Estimates, from a fitted model

For each compound: ML-estimated mean atomic volume [Å³ per atom]; ML-estimated bulk modulus B [GPa]; ML-estimated total thermal conductivity [W/m·K]; ML-estimated linear thermal expansivity [ppm/K]
CuIO6SmTe2: 17.7 46.3 1.21 14
Se2AuBr: 26 30.7 0.99 22
I3La3S: 35 30.8 2.45 19
CePbS2O8: 13.3 65 1.89 12
Na2H2PtC4N4O: 14.8 16.6 1.61 26
Ta1.2AgRh0.8F12: 14.3 19.3 1.25 21
Co1.6AsIr0.4: 12.7 187 2.53 12
Cl3CsH4N2O3Ru6: 15.2 44.8 2.45 17
SmH0.05F2.95C3O6: 12.4 40.5 1.68 20
Be1.8Ni0.2P: 11.3 108 14.8 9
I41/a Rh2Se9Br6: 28 16.0 1.06 27
ErIn5Ni: 22 74 45.1 17
Cl4CrNa (P2/c, monoclinic): 24 17.5 1.51 26
Li5O5Ta (C2/c, monoclinic): 9.9 90 2.83 16
Cl5DyK2: 29 18.3 1.03 32
Sb8O9: 17.7 32.9 3.25 16
CoF9TbZr: 13.8 61 1.32 11
Bi4EuO12Sc3: 14.0 108 1.79 7.9
MgMnSi: 15.9 74 4.13 15
KNiSb2 (P4/nmm, tetragonal): 28 34.0 11.4 23
Sr3H2C: 22 34.7 2.26 16
Cl2KLi8NTc3 (P21/c, monoclinic): 18.2 31.8 5.1 25
Cu4NbRh8: 13.5 217 25.6 10
AgH8C2N2IO4: 11.2 16.4 0.87 27
K6MnS6O23: 14.7 28.8 1.99 26
Ba0.95Mn0.05TiO3: 12.8 127 3.63 9
Br14H8O2SSe2: 23 9.6 0.65 35
Ca3InP3: 24 53 2.33 13
Ba2Ga3In4Nb5Pt2: 21 96 7.9 10
Cs2F7Nb: 19.4 16.3 0.91 30
LiTa0.81Nb0.19O3: 10.6 132 3.38 12
Ba4CoO8Ta: 15.8 100 1.35 12